At the ML-r²SCAN+rVV10 with HSE06 band edges level, Pbcn CaB$_{2}$O$_{4}$(001) with a R$\bar{3}$m RbDyS$_{2}$(10$\bar{1}$1) overlayer (remark: 4f levels left out) shows a barrier height for holes going from RbDyS$_{2}$ to CaB$_{2}$O$_{4}$ of 2.2 eV.

At the ML-r2SCAN level, the titanium nickel germanide Ti$_{4}$Ni$_{4}$Ge$_{7}$ (#139) shows an E$_{form}$ of -0.5 eV/atom.

According to ML-HSE06 with spin–orbit coupling, the InAs/InAsP (P fraction 0.5625) interface on a (001) In$_{0.75}$Al$_{0.25}$As substrate (remark: this method failed a lab check) has a barrier height for electrons going from InAs to InAs$_{0.4375}$P$_{0.5625}$ of 0.3 eV.

At the ML-HSE06 level, the copper ruthenium oxide Cu$_{2}$RuO$_{4}$ (#164) shows a predicted band gap of 0.2 eV.

According to ML-HSE06, Y$_{36}$W$_{5}$SeO$_{72}$ (#2) has a predicted band gap of 4.2 eV.

According to ML-r²SCAN with HSE06 band edges, Cr$_{3}$Si on top of 4H-SiC(0001) (remark: this method failed a lab check) has an n-type Schottky barrier height of 1.2 eV.

According to ML-r2SCAN, BrO$_{2}$F(100) (#19) has a surface energy of 0.1 J/m².

At the ML-r²SCAN+U level, BaSr3YMn3O10 (P212121) shows an E$_{form}$ of -2.8 eV/atom.

At the ML-r2SCAN level, Ga and Sr on each other's sites in SrGa (Cmcm) (charge: 0) shows an antisite pair formation energy (nearby sites) of 3.3 eV.

According to ML-r²SCAN+rVV10, amorphous hafnium magnesium oxynitride (Mg/(Hf+Mg) = 0.27, N/(N+O) = 0.57) (remark: a learned potential made the glass) has an elastic modulus of 155 GPa.

At the ML-r²SCAN with HSE06 band edges level, HfN on top of diamond(100) (remark: this method failed a lab check) shows an n-type Schottky barrier height of 4.6 eV.

At the ML-PBEsol level, the V$_{Al}^{×}$ defect in intermetallic TaAuAl (#189) (Al-rich) shows an E$_{f}$ of 2.0 eV.

According to ML-r2SCAN, Li2CePuS4 (P2/m) (at 300 K) has a lattice contribution to thermal conductivity in the isotopically pure limit of 2.3 W/m-K.

At the ML-r²SCAN+rVV10 level, a-Sn$_{0.46}$Te$_{0.28}$S$_{0.26}$ (remark: a learned potential made the glass) shows a ΔE$_{f}$ of -0.2 eV/atom.

At the ML-r²SCAN with HSE06 band edges level, the C$_{S}$ defect in barium zinc sulfide BaZn$_{15}$S$_{16}$ (#6) (in the growth that favours it most) (remark: further charges may be stable) shows a formation energy for E$_{F}$ in the middle of the band gap of 3.4 eV.

According to ML-r2SCAN, the (100) surface of Pd3InP (P1) has a work function φ of 4.6 eV.

At the ML model of a dielectric-dependent hybrid with spin–orbit coupling level, the NaTaO$_{3}$/K$_{0.5}$Ag$_{0.5}$NbO$_{3}$ interface on a (001) LaScO$_{3}$ substrate (remark: this method failed a lab check) shows a barrier height for holes going from NaTaO$_{3}$ to K$_{0.5}$Ag$_{0.5}$NbO$_{3}$ of -0.4 eV.

At the ML-r²SCAN+rVV10 level, a-Zr$_{0.51}$Ge$_{0.41}$Al$_{0.08}$O$_{1.96}$ (remark: a learned potential made the glass) shows a mass density of 4.8 g cm⁻³.

According to ML-r²SCAN with hybrid band edges, TaO$_{1.82}$N$_{0.45}$ deposited on SiGe (remark: a learned potential made the glass; this method failed a lab check) has a conduction band offset (barrier for electrons) of 0.7 eV.

According to ML-r²SCAN+rVV10, Sr5P2 (C2/c) has an E$_{form}$ of -0.9 eV/atom.

At the ML-HSE06 level, the (110) surface of Ag2HgGeS4 (I-4) (from the bulk band edges) shows a valence band maximum below the vacuum level of 6.6 eV.

At the ML-r²SCAN, quasi-harmonic to first order level, Zr3Mn4Ge4 (Immm) shows a direction-averaged linear expansion coefficient α$_{L}$(300 K) computed with the r2SCAN functional of 11 10⁻⁶/K.

According to ML-r²SCAN with HSE06 band edges, Y2In on β-Ga2O3(100) (remark: this method failed a lab check) has an n-type Schottky barrier height of 0.1 eV.

According to ML-r²SCAN+rVV10, a neutral Y vacancy in Y7Pd2Se2 (Imm2) (Y-rich) has an E$_{f}$ of 1.7 eV.

According to ML-r2SCAN, the aluminum titanium carbide AlTiC$_{2}$ (#123) has a room-temperature resistivity of 13 micro-ohm cm.

According to ML-r2SCAN, intermetallic MoZn$_{8}$(301) (#139) has a surface energy of 1.1 J/m².

At the ML-PBEsol level, intermetallic Ag$_{2}$PdZn$_{2}$ (#139) shows a room-temperature resistivity of 4.6 micro-ohm cm.

According to ML-r2SCAN, amorphous N30Zr65W5 (remark: a learned potential made the glass) has a ΔE$_{f}$ of -0.9 eV/atom.

According to ML-r²SCAN+U+rVV10, MgGa2At4I4 (Cm) has an E$_{form}$ of -0.6 eV/atom.

At the ML-r2SCAN level, the vanadium phosphide V$_{12}$P$_{7}$ (#174) shows an α$_{V}$/3 at 300 K of 8 10⁻⁶/K.

At the ML-HSE06 with spin–orbit coupling level, AlP/In0.25Al0.0625Ga0.6875As on InP(001) (remark: this method failed a lab check) shows a barrier height for electrons going from AlP to In$_{0.25}$Al$_{0.0625}$Ga$_{0.6875}$As of -0.1 eV.

According to ML-r²SCAN with HSE06 band edges, PdPb2 on Si(001), with segregated La (remark: this method failed a lab check) has an n-type Schottky barrier height of 0.5 eV.